Rough figures, taken from calculations and perturbed at random

[approximate HSE06] zinc-blende SiGe (space group F-43m), B on Ge's site next to a vacancy of Si, an ordered alloy: (+/0) donor level above the valence band = 0.01 eV
[approximate HSE06] monoclinic hafnium oxide (space group P21/c, No. 14), W-on-Hf substitution adjacent to the O vacancy (W_Hf–V_O): association energy (W_Hf^{2+} + V_O^{2+} -> (W_Hf-V_O)^{4+}, positive means attraction) = -0.54 eV
[approximate HSE06] diamond cubic silicon (space group Fd-3m, No. 227), substitutional Zn adjacent to a Li interstitial defect (Zn_Si–Li_i): acceptor ionization energy (0/-) = -0.22 eV
[approximate HSE06] wurtzite aluminum nitride, S-on-N substitution adjacent to a Sc-on-Al substitution (S_N–Sc_Al): association energy (S_N^{+} + Sc_Al^{0} -> (S_N-Sc_Al)^{+}, positive means attraction) = 0.44 eV
[approximate HSE06] alpha-quartz SiO2 (space group P3221), Ga on Si's site next to S on O's site (remark: Ga_Si–S_O(+3) has rearranged away from the named sites; Ga_Si–S_O(+3) may not be converged): (3+/2+) triple donor level above the valence band = 0.62 eV
[approximate r2SCAN] zinc-blende ZnS (space group F-43m, No. 216), diffusion of the Cl_S-V_S complex, triply positive (remark: The guest and the vacancy have formal charges of one sign, so they may repel, and be kept together only by the definition): 3D migration barrier = 1.47 eV
[approximate HSE06] WS2 (space group P63/mmc), Br migration by the interstitial mechanism, bulk 2H, charge +1: E_m in the (0 0 1) plane = 0.22 eV
[approximate r2SCAN] hexagonal boron nitride (space group P63/mmc, No. 194), Ca interstitial migration, doubly positive: E_m in the (0 0 1) plane = 0.08 eV
[approximate HSE06] B4 zinc oxide, Al-on-Zn substitution adjacent to a Si-on-Zn substitution (Al_Zn–Si_Zn): association energy (Fermi level at the conduction band minimum, positive means attraction) = -1.2 eV
[approximate HSE06] 4H-silicon carbide, B-on-C substitution adjacent to a P-on-C substitution (B_C–P_C): association energy (B_C^{0} + P_C^{+} -> (B_C-P_C)^{+}, positive means attraction) = 0.1 eV
[approximate r2SCAN] wurtzite gallium nitride (space group P63mc, No. 186), Mo interstitial migration, doubly positive, unpaired electrons: 2: E_m in the (0 0 1) plane = 1.02 eV
[approximate HSE06] α-alumina (space group R-3c, No. 167), Cl-on-O substitution adjacent to a Si-on-Al substitution (Cl_O–Si_Al): association energy (Cl_O^{+} + Si_Al^{-} -> (Cl_O-Si_Al)^{0}, positive means attraction) = 1.45 eV